Machine-learning estimates, not calculations

ML-predicted r²SCAN+rVV10 run on I4/m Ti5Te4(100) on R-3m Ba3V2O8(0001) (remark: this method failed a lab check: work of separation) finished: work of interfacial separation = 0.2 J/m²
ML-predicted r²SCAN+rVV10 run on Pm-3m VTc(100) on a P6/mmm TaB2(10-11) substrate finished: work of interfacial separation = 5 J/m²
ML-predicted r²SCAN+rVV10 run on Pnnm Ti2Se(100) on a P63/mmc CaIn2P2(0001) substrate (remark: this method failed a lab check: work of separation) finished: work of interfacial separation = 2 J/m²
ML-predicted r²SCAN+rVV10 run on P42/n Zr3Si(100) on a R3m MoS2(0001) substrate (remark: this method failed a lab check: work of separation) finished: work of interfacial separation = 1.7 J/m²
ML-predicted r²SCAN+rVV10 run on Pm-3m KMgH3(100) on I-42d ZnSiAs2(100) finished: work of interfacial separation = 0.9 J/m²
ML-predicted r²SCAN+rVV10 run on I4/mmm ZrAl3(001) on a Fm-3m CaS(100) substrate (remark: this method failed a lab check: work of separation) finished: work of interfacial separation = 1.3 J/m²
ML-predicted r²SCAN+rVV10 run on I4/mcm Ni2B(110) on a Pnma TiSi(001) substrate finished: work of interfacial separation = 3.8 J/m²
ML-predicted r²SCAN+rVV10 run on P42/mnm RuO2(110) on a P3121 BeF2(10-11) substrate (remark: this method failed a lab check: work of separation) finished: work of interfacial separation = 0.8 J/m²